ML-r2SCAN gives tetragonal Tb2O2Te (I4/mmm) a static k value of 23.

ML-r2SCAN+rVV10 with HSE06 band edges gives monoclinic TaAs2(20-1) on top of orthorhombic AgCd2GaS4(010), fit 3 (remark: this method failed a lab check) a Schottky barrier height for electrons of 0.7 eV.